Estimates, from a fitted model

For each compound: ML-estimated Debye temperature [K]; ML-estimated thermal conductivity κ [W/(m K)]; ML-estimated hardness [gigapascals]
V$_{0.03}$Nb$_{0.97}$ is 270, 39, 1.14
YGaPt is 230, 15, 5.2
RhRu$_{4}$ is 510, 80, 3.20
LaRh$_{4}$Ge$_{12}$ (Im$\bar{3}$) is 290, 5.0, 7.1
VGe$_{12}$ is 330, 9, 5.4
Ca$_{5}$Pt$_{3}$Rh$_{6}$ is 280, 28, 4.61
GdIr$_{1.6}$Co$_{0.4}$ (Fd$\bar{3}$m) is 240, 11, 6.3
K0.95Mn1.674Ni0.186S2 (I4/mmm) is 260, 1.9, 2.05
Li$_{6}$WS$_{5}$ is 330, 2.3, 2.38
ZrAg$_{2}$ (Fd$\bar{3}$m) is 260, 27, 2.33
Ba$_{0.92}$Co$_{4}$Sb$_{5.07}$Sn$_{6.93}$ is 280, 4.4, 4.88
Sc$_{2}$FeO$_{4}$ is 550, 5.7, 8.7
Ag$_{2}$Eu$_{2}$Mg is 170, 17, 1.25
EuCr$_{6}$S$_{8}$ is 340, 1.6, 4.36
Ni0.94Co0.06 (Fm-3m) is 470, 120, 1.39
TmSiB$_{2}$Rh$_{2}$ is 400, 15, 11.4